Machine-learning estimates, not calculations

When a defect pair of a Ge atom occupying an Al lattice site and a Be atom occupying an Al lattice site (Ge(Al)–Be(Al)) in corundum (Al2O3) is calculated with ML-estimated HSE, the binding energy (positive if they attract) (Be_Al(-1) + Ge_Al(-1) → Be_Al–Ge_Al(-2)) is -0.25 eV.